Values estimated by a neural network for possibly hypothetical materials (not calculations)

ML-r2SCAN+rVV10 predicts that melt-quenched amorphous Si₀.₃₈Al₀.₃₈Hf₀.₂₄Ox (remark: a learned potential made the glass) has an elastic modulus of 104 GPa.
ML-r2SCAN+rVV10 predicts that melt-quenched amorphous hafnium titanium lanthanum oxynitride (Hf₀.₄₈Ti₀.₂₉La₀.₂₃O₀.₈₄₆N₀.₆₉₂) (remark: a learned potential made the glass) has an elastic modulus of 129 GPa.
ML-r2SCAN+rVV10 gives amorphous Si75Ba17Ca8 oxide (remark: a learned potential made the glass) an elastic modulus of 58 GPa.
ML-r2SCAN+rVV10 predicts that melt-quenched amorphous Sn₀.₇₉Al₀.₁₆Zn₀.₀₅Ox (remark: a learned potential made the glass) has an elastic modulus of 134 GPa.
ML-r2SCAN+rVV10 gives amorphous Si84Ta16 oxide (remark: a learned potential made the glass) an elastic modulus of 66 GPa.
ML-DFT (r2SCAN) predicts that a-Fe₀.₇₉P₀.₁Ta₀.₀₆Zr₀.₀₅ (remark: a learned potential made the glass; the modulus is about 15% above a fully relaxed glass's) has an elastic modulus of 142 GPa.
ML-r2SCAN+rVV10 predicts that melt-quenched amorphous Te₀.₅₁Ga₀.₃₁S₀.₁₈ (remark: a learned potential made the glass) has an elastic modulus of 26.9 GPa.
ML-r2SCAN+rVV10 predicts that melt-quenched amorphous Te₀.₆₃As₀.₂₈S₀.₀₉ (remark: a learned potential made the glass) has an elastic modulus of 18.9 GPa.
ML-r2SCAN+rVV10 predicts that a-Si₀.₂₄₂C₀.₇₅₈:H (5 at.% H, 2.632 g/cm3) (remark: a learned potential made the glass) has an elastic modulus of 257 GPa.
ML-r2SCAN+rVV10 gives amorphous Hf39Mg27Ni20Ba14 oxide (remark: a learned potential made the glass) an elastic modulus of 105 GPa.
ML-r2SCAN+rVV10 gives amorphous W89Sb11 oxide (remark: a learned potential made the glass) an elastic modulus of 40.5 GPa.
ML-DFT (r2SCAN) predicts that a-Fe₀.₇₆B₀.₁₆Nb₀.₀₈ (remark: a learned potential made the glass; the modulus is about 15% above a fully relaxed glass's) has an elastic modulus of 161 GPa.
ML-r2SCAN+rVV10 predicts that melt-quenched amorphous AlLuLaOx (Al:Lu:La = 83:11:6) (remark: a learned potential made the glass) has an elastic modulus of 137 GPa.
ML-DFT (r2SCAN) predicts that melt-quenched amorphous N₀.₄₆Cu₀.₄₁B₀.₁₃ (remark: a learned potential made the glass; the modulus is about 15% above a fully relaxed glass's) has an elastic modulus of 68 GPa.
ML-DFT (r2SCAN) predicts that a-Co₀.₇₁Ta₀.₂₃Ti₀.₀₆ (remark: a learned potential made the glass; the modulus is about 15% above a fully relaxed glass's) has an elastic modulus of 164 GPa.
ML-r2SCAN+rVV10 gives melt-quenched amorphous B₀.₄₅Al₀.₃₇Si₀.₁₈Ox (remark: a learned potential made the glass) an elastic modulus of 63 GPa.
ML-r2SCAN+rVV10 gives melt-quenched amorphous tin indium gallium oxide (In/(Sn+In+Ga) = 0.2, Ga/(Sn+In+Ga) = 0.06) (remark: a learned potential made the glass) an elastic modulus of 125 GPa.
ML-r2SCAN+rVV10 gives melt-quenched amorphous silicon boron lanthanum oxynitride (Si₀.₇₃B₀.₁₄La₀.₁₃O₀.₁₁₅N₁.₁₆₆) (remark: a learned potential made the glass) an elastic modulus of 187 GPa.
ML-r2SCAN+rVV10 gives amorphous Al39Sc25Hf22Si14 oxynitride with 26% N (remark: a learned potential made the glass) an elastic modulus of 149 GPa.
ML-DFT (r2SCAN) gives a-Ni₀.₈₆B₀.₀₉Cr₀.₀₅ (remark: a learned potential made the glass; the modulus is about 15% above a fully relaxed glass's) an elastic modulus of 127 GPa.
ML-r2SCAN+rVV10 predicts that melt-quenched amorphous Ge₀.₃₇Se₀.₃₆Te₀.₂₇ (remark: a learned potential made the glass) has an elastic modulus of 21.1 GPa.
ML-r2SCAN+rVV10 gives melt-quenched amorphous Ti₀.₄₁Ba₀.₃Ge₀.₂Si₀.₀₉Ox (remark: a learned potential made the glass) an elastic modulus of 66 GPa.
ML-r2SCAN+rVV10 gives amorphous Ge73Zn20Ba7 oxide (remark: a learned potential made the glass) an elastic modulus of 58 GPa.
ML-r2SCAN+rVV10 gives melt-quenched amorphous In₀.₆₃Zn₀.₂₇Ge₀.₁Ox (remark: a learned potential made the glass) an elastic modulus of 102 GPa.